# Machine-learning estimates for possibly hypothetical materials

orthorhombic Ca2PuPtAu2O8 (010) surface (Cmce, orthorhombic); ML-r2SCAN; r2SCAN-calculated adsorption energy E_ads for CO: -0.90 eV
Y6SbAs2P3 (C2/m), (13-2) surface; ML-RPBE; RPBE adsorption energy of H: 0.35 eV
monoclinic Ti2SnO6 (Pc, monoclinic); ML-r²SCAN+rVV10; E_form: -2.89 eV/atom
hexagonal Mg3Zn4Ge2 (P-62m, hexagonal); ML-r2SCAN; compression modulus: 68 GPa
orthorhombic HfTi5Pd6 (Cmmm, orthorhombic); ML-r2SCAN; predicted bandgap: 0.00 eV
Ba2KSi9Au6 (P6/mmm); ML-r2SCAN; E_form: -0.34 eV/atom
rhombohedral Mg2Fe3Sn(PO4)6 (R3, rhombohedral); ML-r²SCAN+U; effective hole mass: 8.4 m_0
ZrNCl monolayer on an AuIn2(111) electrode; ML-r²SCAN+rVV10 with HSE06 band edges (remark: this method failed a lab check); n-type Schottky barrier height: 0.16 eV